Output of a DFT surrogate for real and hypothetical materials.

We ran ML-r2SCAN shifted to the HSE06 gap on Li3Ca8Ga4AgS16 (space group I-42m) and found that its RI at 589 nm (polarization ⊥ c) is 2.31.
We ran ML-r2SCAN+rVV10 shifted to the HSE06 gap on Ca3P2Se8 (space group P-3m1) and found that its RI at 589 nm (polarization ⊥ c) is 2.69.
We ran ML-r2SCAN shifted to the HSE06 gap on Tl2CuCdF6 (space group I4/mmm, No. 139) and found that its RI at 589 nm (polarization ⊥ c) is 1.75.
When SrIn2As2 (space group P6_3/mmc, No. 194) is calculated with ML-r2SCAN+rVV10 shifted to the HSE06 gap, the RI at 589 nm (polarization ⊥ c) is 3.89.